Surrogate-model predictions for materials that may not exist:

formula  functional  remark  result
amorphous Si80La20 oxynitride with 17% N  ML-DFT (r2SCAN)  a learned potential made the glass  formation energy -2.71 eV/atom
a-SiO2/a-HfO2 heterostructure with a ternary oxide interlayer of 75 cation% Ce and 25 cation% Ti  ML-DFT (r2SCAN)  a learned potential made the glass; this method failed a lab check; the HfO2 is largely crystalline  Vth shift -0.449 V